Estimates for ideal, clean interfaces

We ran estimated r2SCAN+rVV10 on an orthorhombic Nb₂C (100)/hexagonal Hf₂S (101̄2) junction and found that its work of separation is 3.5 J/m².
We ran estimated r2SCAN+rVV10 on a CsCl-type NdHg (100)/cubic ScS (100) junction and found that its work of separation is 1.8 J/m².
When a hexagonal NbB₂ (112̄0)/orthorhombic Y₃Ge₄ (001) junction is calculated with estimated r2SCAN+rVV10, the work of separation is 3 J/m².
We ran estimated r2SCAN+rVV10 on a fcc Pd (110)/GaSe (0001) [P6₃/mmc] junction (remark: this method failed a lab check: work of separation) and found that its work of separation is 1.1 J/m².
We ran estimated r2SCAN+rVV10 on a cubic BaNbO₃ (110)/monoclinic ZrTe₃ (001) junction and found that its work of separation is 0.8 J/m².
We ran estimated r2SCAN+rVV10 on a cubic FeNi₃ (110)/trigonal La₂O₃ (0001) junction (remark: this method failed a lab check: work of separation) and found that its work of separation is 1.9 J/m².
We ran estimated r2SCAN+rVV10 on a rhombohedral GeSb₂Te₄ (0001)/hexagonal InN (0001)B junction and found that its work of separation is 0.6 J/m².
When an orthorhombic Cr₃C₂ (001)/zinc-blende BeTe (100) junction is calculated with estimated r2SCAN+rVV10 (remark: this method failed a lab check: work of separation), the work of separation is 2.5 J/m².